Crystal & Space group & Functional & Result \\
\hline
Sr3SnOSe4 & Pmc21 & ML-r²SCAN & valence-band hole effective mass 1.6 m0 \\
K4As2O7 & C2/c & ML-r²SCAN & valence-band hole effective mass 14 m0 \\
HgAl2Te4 & Pc & ML-r2SCAN+rVV10 & valence-band hole effective mass 0.7 m0 \\
Y5TaRuO13 & Cmcm & ML-r2SCAN+rVV10, without spin-orbit coupling, averaged at 300 K, over all directions & average hole effective mass 4 m0 \\
Rb2NbTe3 & Cmcm & ML-r2SCAN+rVV10 & valence-band hole effective mass 5 m0 \\
RbB3N2H12 & P2_1/c & ML-r²SCAN & valence-band hole effective mass 8 m0 \\
W2H3KN10O3 & P2_1/c & ML-r2SCAN+rVV10 & valence-band hole effective mass 7 m0 \\
Ca12AgV7O32 & P1 & ML-r²SCAN & valence-band hole effective mass 19 m0 \\
NaRuV2O8 & C2/m & ML-r²SCAN & valence-band hole effective mass 4 m0 \\
K2BaY2GeSe7 & P-1 & ML-r2SCAN+rVV10 & valence-band hole effective mass 1.3 m0 \\
Ca23PtSb8(BO3)8 & P-6m2 & ML-r²SCAN & valence-band hole effective mass 1.3 m0 \\
Cs4NaCl5 & Immm & ML-r2SCAN+rVV10 & valence-band hole effective mass 4 m0 \\
Y3O3SeF & Aea2 & ML-r2SCAN+rVV10 & valence-band hole effective mass 0.8 m0 \\
HfZrSeS5 & Pm & ML-r²SCAN & valence-band hole effective mass 0.8 m0 \\
SrGa2B2O7 & Cmcm & ML-r²SCAN & valence-band hole effective mass 5 m0 \\
KBe6Tl2F15 & I422 & ML-r²SCAN & valence-band hole effective mass 5 m0 \\
KBaVS4 & Pnma & ML-r2SCAN+rVV10 & valence-band hole effective mass 1.2 m0 \\
Li2Al2InAgGe6S12 & P-3 & ML-r²SCAN & valence-band hole effective mass 1.6 m0 \\
C9H16N2O3 & P-1 & ML-r2SCAN+rVV10 & valence-band hole effective mass 10 m0 \\
NiGa2SnO6 & R3 & ML-r2SCAN+U & valence-band hole effective mass 7 m0 \\
ReAs4 & Pbca & ML-r²SCAN & valence-band hole effective mass 1.0 m0 \\
Sr5Cu2O8 & C2 & ML-r2SCAN+U & valence-band hole effective mass 3 m0 \\
Sr6PN2F3 & P312 & ML-r²SCAN & valence-band hole effective mass 8 m0 \\
Rb2GeBr4 & P4122 & ML-r2SCAN+rVV10, averaged at 300 K & average hole effective mass 1.2 m0 \\